Machine-learning estimates, not calculations

crystal  space group  case  functional  result
C  Fd-3m  interstitial Ag diffusion, diamond-cubic, charge 0  estimated r2SCAN  rate-limiting migration barrier 2.05 eV
GaAs  -  +3 state of I_i, zinc-blende  ML-estimated r2SCAN  long-range migration barrier 1.61 eV
SnO2  P42/mnm  Cu substituting Sn and migrating via a Sn vacancy carrying total charge -6, rutile  ML-predicted r2SCAN  migration barrier 1.85 eV
Y2O3  Ia-3  interstitial sodium diffusion, bixbyite, charge +1  ML-HSE06  long-range migration barrier 1.24 eV
zinc-blende GaP  -  Zr(i)^+4  ML-estimated r2SCAN  migration barrier 2.22 eV
ZnS  F-43m  interstitial As diffusion, zinc-blende, charge +3  ML-estimated r2SCAN  migration energy 1.31 eV
Si  -  Mn on Si moving with a neighbouring V_Si [0], diamond-cubic  ML-r2SCAN  migration barrier 1.3 eV
CdTe  -  mobile interstitial Ti carrying total charge +4, zinc-blende  estimated r2SCAN  migration barrier 1.34 eV
zinc-blende ZnSe  -  Te interstitial carrying total charge +2  surrogate r2SCAN  migration barrier 0.85 eV
zirconium(IV) silicate (ZrSiO4)  I4_1/amd  interstitial vanadium diffusion, zircon-type, 2+ charge state  ML-predicted r2SCAN  migration barrier 0.87 eV
YF3  -  mobile interstitial N, q = -1, orthorhombic  ML-estimated r2SCAN  migration barrier 0.8 eV
HfO2  P21/c  interstitial W atom [+3], monoclinic  ML-r2SCAN  hopping barrier for long-range diffusion 2.88 eV